ML estimates for materials that may not exist (not first-principles results).

Rb2GeMo3O12 [P4332], (100) surface by ML-r2SCAN meta-GGA → surface energy 0.5 J m-2
B4HN9SrW2 [P-1] by ML-r2SCAN meta-GGA → estimated E_gap 2.0 eV
orthorhombic InS (101)/hexagonal AlN (10-10) heterostructure by ML-r²SCAN+rVV10 with HSE06 band edges → VBO (InS relative to AlN) 1.5 eV
non-crystalline Se-Mg (9 at.% Mg, balance Se) by ML-r²SCAN+rVV10 (remark: a learned potential made the glass) → mass per unit volume 4.1 g/cm³
non-crystalline silicon magnesium oxide (Si0.93Mg0.07O1.93) by an ML model of a learned potential → density (d) 2.2 g/cm³
HfIn2O5 [Pnma], Hf antisite on the In site, in the growth limit that most favours this defect by ML-r²SCAN with HSE06 band edges (remark: further charges may be stable) → defect formation enthalpy with the Fermi energy at midgap -1.3 eV
Mg2Ir5AlMn2 [P4/mbm], (110) surface by ML-RPBE → O adsorption energy (RPBE) -0.5 eV
non-crystalline tantalum tin zirconium boron oxide (Sn/(Ta+Sn+Zr+B) = 0.3, Zr/(Ta+Sn+Zr+B) = 0.19, B/(Ta+Sn+Zr+B) = 0.03) by ML-r²SCAN with HSE06's shift (remark: a learned potential made the glass; this method failed a lab check) → estimated band gap energy by the Tauc method 4.5 eV
Ag2Ca3In7 [R-3m], (01-12) surface by ML-r2SCAN meta-GGA → work function φ 3.7 eV
Ba0.5Pb0.5HfO3/BaHf0.5Sn0.5O3 on BaSn0.25Ge0.75O3(001) by an ML model of a dielectric-dependent hybrid + SOC (remark: this method failed a lab check) → CBO (BaHf0.5Sn0.5O3 relative to Ba0.5Pb0.5HfO3) 1.8 eV
AcO6Ra2Ru [C2/m] by ML-r2SCAN meta-GGA → electron effective mass 1.0 m_e
AgAu on amorphous ZrO2 by ML-r2SCAN meta-GGA (remark: a learned potential made the glass; this method failed a lab check) → metal gate effective work function 4.4 eV
Pt3Sn2Zr2 [R-3m] by ML-r2SCAN meta-GGA → plasma energy 2.8 eV
CuErS2 [Pnma], Ni-for-Cu substitution by ML-r²SCAN with HSE06 band edges (remark: further charges may be stable; 4f levels left out) → transition level ε(-1/0) measured from the VBM 1.8 eV
ScHfC2N5 [Cmcm] by ML-HSE06 with spin-orbit coupling where it matters, over all directions → electron effective mass 0.9 m_e
GeSe2 [P21/c], Sb-for-Ge substitution by ML-HSE06 hybrid DFT (remark: further charges may be stable) → transition level ε(-1/0) measured from the VBM 1.6 eV